Estimates from a network trained on simulations for real and hypothetical materials (not first-principles results)

LaPd5 on BAs(001) was studied in ML-r2SCAN with HSE06 band edges (remark: this method failed a lab check), where its electron injection barrier equals 1.45 eV.